amorphous Hf60Al40 oxide; ML-r2SCAN with HSE06's shift (remark: a learned potential made the glass; this method failed a lab check); predicted Tauc-plot optical bandgap: 5.7 eV
Pt₅Cu₄Ga (P4/mmm, no. 123); ML-r2SCAN; predicted VBM–CBM gap: 0.0 eV
Y₃ScIn₁₁Si (P-6m2, no. 187); ML-r2SCAN; compression modulus: 62 GPa
Ca₆Zn₂Al (Immm, no. 71); ML-r2SCAN; shear modulus: 16 GPa
largely disordered Tc₃Pb/a-ZrO₂, interfacial oxygen 4.5 nm⁻²; ML-r2SCAN (remark: a learned potential made the glass; this method failed a lab check); effective gate work function φm,eff: 4.7 eV
Mg₆FeO₈ (Fm-3m, no. 225); ML-r2SCAN; direction-averaged coefficient of linear thermal expansion (CLTE) at 300 K: 10 10⁻⁶/K
CdTl/a-SiO₂; ML-r2SCAN (remark: a learned potential made the glass); work of separation W_sep without relaxation: 0.0 J m-2
LaRh₂Si₂N (I4/mmm, no. 139); ML-r2SCAN; ωp: 3.9 eV